Approximate values: calculated results with some random noise added.

Our approximate r²SCAN estimate of the energy of an interstitial in bulk Si relative to the main interface site for interstitial oxygen at the interface of Si$_{0.75}$Ge$_{0.25}$ grown on (001)-oriented silicon (at a coverage of 1.69 × 10¹⁴ atoms cm⁻²) (remark: the alloy is an ordered stand-in; a nearly equal site gives another shift) is -0.04 eV.
Based on approximate r²SCAN, the ΔE (substituting for Ge in Ge atomic layer 2, relative to the main interface site) for Be_Ge at the GaAs/Ge(001) heterointerface (at a coverage of 1.55 × 10¹⁴ atoms cm⁻²) is estimated at 0.73 eV.
Modelling Sc in place of Ga or In at the interface of In0.25Ga0.75N on GaN(0001) (2.85×10¹⁴ per cm²) (remark: a nearly equal site gives another shift) with approximate r²SCAN, one finds that the energy at the In site in the second atomic layer of In$_{0.25}$Ga$_{0.75}$N relative to the main interface site is 0.0 eV.
In the case of InAs on (001) GaSb with Mn substitution for Ga at the interface (at a coverage of 1.33 × 10¹⁴ atoms cm⁻²), the ΔE vs. main interface site (Ga site, GaSb atomic layer 8) from approximate r²SCAN is 0.05 eV.
For Sb in place of As at the interface of In0.25Ga0.75As on GaAs(001) (1.56×10¹⁴ per cm²), the approximate HSE energy at the As site in the second atomic layer of GaAs relative to the main interface site is about 0.02 eV.
We consider Ge in place of Al or Ga at the interface of Al0.5Ga0.5As on GaAs(001) (1.56×10¹⁴ per cm²), for which the approximate r²SCAN energy at the Ga site in bulk GaAs relative to the main interface site is about 0.00 eV.
The approximate HSE energy at the As site in bulk Al$_{0.25}$Ga$_{0.75}$As relative to the main interface site for Al$_{0.25}$Ga$_{0.75}$As on (001) GaAs with Sb substitution for As at the interface (at a coverage of 1.56 × 10¹⁴ atoms cm⁻²) is about 0.09 eV.
Modelling Se in place of Ge or Si at the interface of Si on Si0.75Ge0.25(001) (1.66×10¹⁴ per cm²) (remark: the alloy is an ordered stand-in) with approximate r²SCAN, one finds that the energy at the Si site in bulk Si$_{0.75}$Ge$_{0.25}$ relative to the main interface site is about 0.06 eV.
Modelling Se substituting for Ge or Si at the Si/Si$_{0.75}$Ge$_{0.25}$(001) interface (at a coverage of 1.66 × 10¹⁴ atoms cm⁻²) (remark: the alloy is an ordered stand-in) with approximate r²SCAN, one finds that the energy difference ΔE for Si-site substitution in bulk-like Si, measured from the main interface site is about 0.02 eV.
The table lists the approximate r²SCAN energy at the Sb site in bulk GaSb relative to the main interface site for InAs on (001) GaSb with C substitution for Sb at the interface (at a coverage of 1.33 × 10¹⁴ atoms cm⁻²) as about 0.1 eV.
Checked the approximate r²SCAN energy at the Al site in the second atomic layer of Al$_{0.25}$Ga$_{0.75}$As relative to the main interface site for Sc_Al or Sc_Ga at the Al$_{0.25}$Ga$_{0.75}$As/GaAs(001) interface (at a coverage of 1.56 × 10¹⁴ atoms cm⁻²) and got about 0.10 eV.
The short answer is that the approximate r²SCAN energy difference ΔE for Ge-site substitution in bulk-like Ge, measured from the main interface site for the Ge/Si(111) heterostructure with an interfacial Ge or Si atom replaced by Be (at a coverage of 1.95 × 10¹⁴ atoms cm⁻²) is -0.17 eV.
We report the approximate r²SCAN energy at the As site in bulk GaAs relative to the main interface site for P in place of As at the interface of In0.25Ga0.75As on GaAs(001) (1.56×10¹⁴ per cm²) as about 0.00 eV.
The table lists the approximate HSE energy at the As site in bulk GaAs relative to the main interface site for AlAs on (001) GaAs with Te substitution for As at the interface (at a coverage of 1.56 × 10¹⁴ atoms cm⁻²) as -0.1 eV.
We consider an interfacial Be impurity occupying the Al, Ga or In site in the In$_{0.5}$Al$_{0.5}$P-on-In$_{0.5}$Ga$_{0.5}$P(001) heterostructure (at a coverage of 1.55 × 10¹⁴ atoms cm⁻²), for which the approximate r²SCAN energy at the In site in bulk In$_{0.5}$Ga$_{0.5}$P relative to the main interface site is -0.01 eV.
With approximate r²SCAN, the relative energy E$_{rel}$ at the germanium site in the 1st atomic plane of Si$_{0.5}$Ge$_{0.5}$ (main interface site taken as zero) for an interfacial Be_Ge or Be_Si defect in the Si$_{0.5}$Ge$_{0.5}$/Si(001) heterostructure (at a coverage of 1.69 × 10¹⁴ atoms cm⁻²) (remark: the alloy is an ordered stand-in) is about 0.3 eV.
